Compound; Method; Remark; Conduction band offset ΔEc (positive if lower in the first layer) [eV]
In0.5Al0.25Ga0.25As/In0.375Al0.625As heterostructure on a (001) GaAs substrate; ML-HSE06 with spin–orbit coupling; this method failed a lab check; 0.39
Al0.4375Ga0.5625N/In0.125Al0.875N heterostructure on a (0001) In0.0625Ga0.9375N substrate; ML-HSE06 with spin–orbit coupling; this method failed a lab check; 0.15